Predictions of a model fitted to DFT for real and hypothetical materials

We ran ML-r2SCAN+rVV10 on Na₃VSe₄ (No. 217) and found that its shear modulus is 7.5 GPa.

When a (221)-oriented Y₆RuRh₅ surface (No. 65) is calculated with ML-r2SCAN, the work function is 3.44 eV.

When a (103)-oriented ZrNi₅P₂ surface (No. 71) is calculated with ML-r2SCAN, the surface energy is 1.66 J/m².

We ran ML-r2SCAN+rVV10 on Cd(0001)/ML PtTe₂ and found that its unrelaxed work of separation is 0.57 J/m².

When a (100)-oriented Sr₂ZrPt₂PbO₁₀ surface (No. 15) (from the bulk band edges) is calculated with ML-r2SCAN, the ionization potential is 3.89 eV.

We ran ML-r2SCAN on Ba₃Zn₃Ga₂ (No. 63) and found that its plasma frequency is 2.32 eV.

When a MAX-phase Ti₂AlN(101̄0)/cubic NaBr(110) stack is calculated with ML-r2SCAN+rVV10 with HSE06 band edges (remark: this method failed a lab check), the electron barrier is 1.03 eV.

We ran ML-r2SCAN on the (110) surface of Y6V5In9O35 (P-43n) and found that its surface energy is 1.15 J/m².

We ran ML-DD-RSH-CAM on interstitial Cl in NaCl (P63/mmc) (remark: further charges may be stable) and found that its transition level above valence band (0/-1) is 3.94 eV.

When a (21̄1̄4)-oriented CsNa₇Zn₈Sb₈ surface (No. 162) is calculated with ML-r2SCAN+rVV10, the ionization potential is 3.58 eV.

When an IrGa/GaP(100) Schottky junction is calculated with ML-r2SCAN, the interface energy is 0.77 J/m².

We ran ML-HSE06 on SrSiN2 (P21/c) and found that its electronic permittivity is 4.21.

We ran ML-r2SCAN+U and HSE06 on MnSc₂SnO₆ (No. 146) and found that its static permittivity is 14.3.

When amorphous SiO2/HfO2 with an oxide layer of 75% Ca and 25% Dy is calculated with ML-r2SCAN (remark: a learned potential made the glass; this method failed a lab check; the HfO2 is largely crystalline), the threshold shift is -0.770 V.

When tetragonal ZrO₂(001) grown on orthorhombic La₃TaO₇(001), coincidence cell 2 is calculated with ML-r2SCAN+rVV10 (remark: this method failed a lab check), the work of separation is 1.80 J/m².

We ran ML-r2SCAN on a (010)-oriented Ba₂Zr₂SiO₈ surface (No. 8) and found that its ionization potential is 5.10 eV.